Q: What does ML-r2SCAN+rVV10 give for Ba9 K5 Na13 O18 (P31m)?
A: The E_form is -1.9 eV/atom.

Task: estimate the ML-optB86b-vdW result for La3Hf5Sn2C6 (Fdd2).
Answer: E_form -0.7 eV/atom

Q: What does ML-DFT-r2SCAN give for Ca1 Cu2 O6 Se1 (P21/m)?
A: The E_form is -1.3 eV/atom.

Q: What does ML-DFT-r2SCAN give for La1 Li4 Te4 (P-3m1)?
A: The E_form is -1.2 eV/atom.

Q: What does ML-r2SCAN+rVV10 give for Cr1 Hf1 Pd4 Se12 (P21)?
A: The E_form is -0.5 eV/atom.

Q: What does ML-DFT-PBEsol give for Cr2 O8 Sr3 (C2/c)?
A: The E_form is -2.6 eV/atom.

Q: What does ML-r2SCAN+rVV10 give for Ga2 O1 Ru1 S2 (Cm)?
A: The E_form is -0.9 eV/atom.

Task: estimate the ML-r2SCAN+rVV10 result for Na2VCl6 (R-3).
Answer: E_form -1.7 eV/atom

Task: estimate the ML-DFT-r2SCAN result for Cs2 La18 Sn2 Te12 W3 (P1).
Answer: E_form -1.2 eV/atom

Q: What does ML-DFT-r2SCAN give for Al1 Li1 Mn8 Pd27 Te3 (I-4m2)?
A: The E_form is -0.4 eV/atom.

Task: estimate the ML-r2SCAN+rVV10 result for Cd3 Hg8 O4 Te8 W1 (Cm).
Answer: E_form -0.4 eV/atom

Task: estimate the ML-DFT-r2SCAN result for C5 La1 Ta4 (I4/m).
Answer: E_form -0.5 eV/atom